According to ML-DFT-r2SCAN, an amorphous SiO2/HfO2 stack with an oxide layer whose cations are 50% rubidium and 50% thulium at a combined areal density of 3.6×10¹⁴ cm⁻² (remark: a learned potential made the glass; this method failed a lab check; the HfO2 is largely crystalline) has a ΔVth of -1.16 V.

At the ML-DFT-r2SCAN level, amorphous SiO2/HfO2 with an oxide layer of 75% W and 25% C (remark: a learned potential made the glass; this method failed a lab check; the HfO2 is largely crystalline) shows a ΔVth of -0.27 V.

At the ML-DFT-r2SCAN level, the a-SiO2/a-HfO2 interface with Al–Po oxide interlayer (cation ratio 75:25) (remark: a learned potential made the glass; this method failed a lab check; the HfO2 is largely crystalline) shows a ΔVth of -0.40 V.

According to ML-DFT-r2SCAN, the a-SiO2/a-HfO2 interface with Gd–Po oxide interlayer (cation ratio 75:25) (remark: a learned potential made the glass; this method failed a lab check; the HfO2 is largely crystalline) has a ΔVth of -0.72 V.

At the ML-DFT-r2SCAN level, the a-SiO2/a-HfO2 interface with Sr–Ho oxide interlayer (cation ratio 50:50) (remark: a learned potential made the glass; this method failed a lab check; the HfO2 is largely crystalline) shows a ΔVth of -0.80 V.

According to ML-DFT-r2SCAN, the a-SiO2/a-HfO2 interface with Gd–Ga oxide interlayer (cation ratio 75:25) (remark: a learned potential made the glass; this method failed a lab check; the HfO2 is largely crystalline) has a ΔVth of -0.35 V.

According to ML-DFT-r2SCAN, TbO_x-inserted amorphous SiO2/HfO2 at a cation dose of 10.9×10¹⁴ cm⁻² (remark: a learned potential made the glass; this method failed a lab check; the HfO2 is largely crystalline) has a ΔVth of -0.41 V.

According to ML-DFT-r2SCAN, an amorphous SiO2/HfO2 stack with an oxide layer whose cations are 50% molybdenum and 50% scandium at a combined areal density of 3.6×10¹⁴ cm⁻² (remark: a learned potential made the glass; this method failed a lab check; the HfO2 is largely crystalline) has a ΔVth of -0.16 V.

At the ML-DFT-r2SCAN level, the a-SiO2/a-HfO2 interface with Pm–Te oxide interlayer (cation ratio 75:25) (remark: a learned potential made the glass; this method failed a lab check; the HfO2 is largely crystalline) shows a ΔVth of -0.53 V.

According to ML-DFT-r2SCAN, the a-SiO2/a-HfO2 interface with Ta–La oxide interlayer (cation ratio 75:25) (remark: a learned potential made the glass; this method failed a lab check; the HfO2 is largely crystalline) has a ΔVth of -0.26 V.

According to ML-DFT-r2SCAN, the a-SiO2/a-HfO2 interface with Y–Tc oxide interlayer (cation ratio 75:25) (remark: a learned potential made the glass; this method failed a lab check; the HfO2 is largely crystalline) has a ΔVth of -0.36 V.

According to ML-DFT-r2SCAN, the a-SiO2/a-HfO2 interface with Pm–Tc oxide interlayer (cation ratio 75:25) (remark: a learned potential made the glass; this method failed a lab check; the HfO2 is largely crystalline) has a ΔVth of -0.45 V.

According to ML-DFT-r2SCAN, the a-SiO2/a-HfO2 interface with Y–Gd oxide interlayer (cation ratio 75:25) (remark: a learned potential made the glass; this method failed a lab check; the HfO2 is largely crystalline) has a ΔVth of -0.41 V.

At the ML-DFT-r2SCAN level, the a-SiO2/a-HfO2 interface with W–Dy oxide interlayer (cation ratio 75:25) (remark: a learned potential made the glass; this method failed a lab check; the HfO2 is largely crystalline) shows a ΔVth of -0.20 V.

At the ML-DFT-r2SCAN level, the a-SiO2/a-HfO2 interface with Sc–C oxide interlayer (cation ratio 75:25) (remark: a learned potential made the glass; this method failed a lab check; the HfO2 is largely crystalline) shows a ΔVth of -0.18 V.

According to ML-DFT-r2SCAN, the a-SiO2/a-HfO2 interface with Pm–Gd oxide interlayer (cation ratio 75:25) (remark: a learned potential made the glass; this method failed a lab check; the HfO2 is largely crystalline) has a ΔVth of -0.53 V.

At the ML-DFT-r2SCAN level, amorphous SiO2/HfO2 with an oxide layer of 75% Sc and 25% La (remark: a learned potential made the glass; this method failed a lab check; the HfO2 is largely crystalline) shows a ΔVth of -0.28 V.

According to ML-DFT-r2SCAN, WO_x-inserted amorphous SiO2/HfO2 at a cation dose of 10.9×10¹⁴ cm⁻² (remark: a learned potential made the glass; this method failed a lab check; the HfO2 is largely crystalline) has a ΔVth of -0.22 V.

According to ML-DFT-r2SCAN, the a-SiO2/a-HfO2 interface with Gd–Y oxide interlayer (cation ratio 50:50) (remark: a learned potential made the glass; this method failed a lab check; the HfO2 is largely crystalline) has a ΔVth of -0.43 V.

According to ML-DFT-r2SCAN, amorphous SiO2/HfO2 with an oxide layer of 50% Ac and 50% Ge (remark: a learned potential made the glass; this method failed a lab check; the HfO2 is largely crystalline) has a ΔVth of -0.41 V.

At the ML-DFT-r2SCAN level, amorphous SiO2/HfO2 with an oxide layer of Tl, at 10.9×10¹⁴ cations/cm² (remark: a learned potential made the glass; this method failed a lab check; the HfO2 is largely crystalline) shows a ΔVth of -1.16 V.

According to ML-DFT-r2SCAN, the a-SiO2/a-HfO2 interface with Dy–Pm oxide interlayer (cation ratio 75:25) (remark: a learned potential made the glass; this method failed a lab check; the HfO2 is largely crystalline) has a ΔVth of -0.43 V.

At the ML-DFT-r2SCAN level, amorphous SiO2/HfO2 with an oxide layer of 75% Li and 25% Y (remark: a learned potential made the glass; this method failed a lab check; the HfO2 is largely crystalline) shows a ΔVth of -0.76 V.

According to ML-DFT-r2SCAN, the a-SiO2/a-HfO2 interface with Sn–B oxide interlayer (cation ratio 75:25) (remark: a learned potential made the glass; this method failed a lab check; the HfO2 is largely crystalline) has a ΔVth of -0.04 V.